crystal & functional & remark & result \\
\hline
In0.125Al0.25Ga0.625As/AlAs0.6875P0.3125 on Si0.625Ge0.375(110) & ML-HSE06 + spin-orbit coupling & this method failed a lab check & conduction band offset E_c(AlAs0.6875P0.3125) − E_c(In0.125Al0.25Ga0.625As) -0.24 eV \\
InAs0.6875P0.3125/GaAs heterostructure, coherently strained to (001)-oriented GaAs & ML-HSE06 + spin-orbit coupling & this method failed a lab check & conduction band offset E_c(GaAs) − E_c(InAs0.6875P0.3125) 0.45 eV \\